Crystal; Space group; Method; Result
Sr₄Y₂RuSbO₁₂; P1; ML-HSE06; electronic polarizability volume 31.5 Å³ per formula unit
Rb₁₄Sn₂Te₉; P1̄; ML-HSE06; estimated lowest direct energy gap with spin–orbit effects 1.91 eV